Approximate values from a learned model for known or invented materials (not calculations):

Q: What does ML-r²SCAN give for GaAu2CuZn4 [R-3m, no. 166]?
A: The position of the lowest plasmon resonance is 12.4 eV.